Estimated by a model fitted to DFT

formula	theory	remark	work of separation (WoS) [J m-2]
ScB12(110) on top of TmMg(110)	ML-estimated r2SCAN+rVV10	-	4.07
TiAl3(101) on top of Ca3SnO(100)	ML-estimated r2SCAN+rVV10	this method failed a lab check: work of separation	1.24
P-3m1 MgI2(0001) on Cmcm DyCl3(021)	ML-estimated r2SCAN+rVV10	-	0.11
NiAs(10-11) on top of TiSi2(010) (Cmcm)	ML-estimated r2SCAN+rVV10	-	3.38